crystal	space group	system	method	remark	result
cubic PtSbTe	#198	(210) slab	ML-RPBE	-	ΔE_OH* (RPBE) 0.41 eV
monoclinic Mg$_6$ScAu$_2$	#12	-	ML-r²SCAN	-	plasma energy 4.75 eV
Bi$_{0.76}$Sn$_{0.09}$As$_{0.15}$ amorphous alloy	-	-	ML-r2SCAN with HSE06's shift	a learned potential made the glass; this method failed a lab check	predicted Tauc bandgap E$_g$ 0.66 eV
orthorhombic Y$_3$Th$_2$Ge$_5$	#62	(101) slab	ML-r²SCAN	-	vacuum work function 3.47 eV
rhombohedral Cr$_{21}$Sn$_7$Ge$_2$B$_7$Mo	#146	-	ML-r2SCAN, quasi-harmonic to first order	-	direction-averaged linear expansion coefficient α$_L$(300 K) computed with the r2SCAN functional 12.1 ppm/°C
tetragonal Rb$_2$BeTeS$_4$	#121	(001) slab, from the bulk band edges	ML-HSE06	-	ionisation energy 4.15 eV
hexagonal CsMgF$_3$	#194	Cs$_{i}$ center, in the growth limit that most favours this defect	ML-r2SCAN with HSE06 band edges	further charges may be stable	defect formation enthalpy with the Fermi energy at midgap 2.27 eV
amorphous zirconium boron oxynitride (B/(Zr+B) = 0.14, N/(N+O) = 0.23)	-	-	ML-r²SCAN	a learned potential made the glass	static relative permittivity 24.3
W3Ni on amorphous Al2O3	-	-	ML-r²SCAN	a learned potential made the glass; this method failed a lab check	EWF 4.14 eV
tetragonal CeBiO$_2$Te	#107	-	ML-r²SCAN	-	hole effective mass 12.0 m₀
orthorhombic SrLaGa$_3$O$_7$	#35	-	ML-r2SCAN, quasi-harmonic to first order	-	direction-averaged linear expansion coefficient α$_L$(300 K) computed with the r2SCAN functional 8.0 ppm/°C
tetragonal Al$_4$Ni$_2$Rh$_9$Au$_3$	#111	-	ML-r²SCAN	-	shear modulus μ 77 GPa
orthorhombic ScOCl	#59	-	ML-r2SCAN+rVV10	-	hole effective mass 1.75 m₀
tetragonal ErAcBi	#139	-	ML-r²SCAN	4f levels left out	predicted energy band gap 0.00 eV
monoclinic Na$_2$Ga$_2$As$_3$	#14	-	ML-r²SCAN	without LO-TO splitting	highest optical phonon frequency at Γ 277 cm^-1
Mg(0001) on a B-type pentoxide-structured Ta$_2$O$_5$(111) substrate	-	-	ML-r2SCAN+rVV10 with HSE06 band edges	-	Schottky barrier to the conduction band 0.47 eV